Machine-learning estimates, not calculations

| Compound | Method | Remark | Separation work [J m-2] |
|---|---|---|---|
| YTaO₄(001) [P2/c] on top of NaH(100) [Fm3̄m] | ML-estimated r²SCAN+rVV10 | - | 0.7 |
| Pb(110) [Fm3̄m] on top of Zr₃Al₃C₅(0001) [P6₃/mmc] | ML-estimated r²SCAN+rVV10 | - | 1.4 |
| HfTe₂(0001) [P3̄m1] on top of Ga₂O₃(101̄1) [R3̄c] | ML-estimated r²SCAN+rVV10 | this method failed a lab check: work of separation | 0.4 |
| Cmcm YGe(001) on P-4m2 AlInP2(100) [zincblende (110)] | ML-estimated r²SCAN+rVV10 | this method failed a lab check: work of separation | 1.3 |
| HfIr₃(100) [Pm3̄m] on top of Ge(110) [Fd3̄m] | ML-estimated r²SCAN+rVV10 | this method failed a lab check: work of separation | 4.4 |
| BAsO₄(100) [I4̄] on top of AlTaO₄(010) [Pbcn] | ML-estimated r²SCAN+rVV10 | - | 0.7 |
| Ta₂GaC(0001) [P6₃/mmc] on top of Pt(110) [Fm3̄m] | ML-estimated r²SCAN+rVV10 | - | 6.2 |
| WC(101̄1) [P6̄m2] on top of PdGe(011) [Pnma] | ML-estimated r²SCAN+rVV10 | - | 2.9 |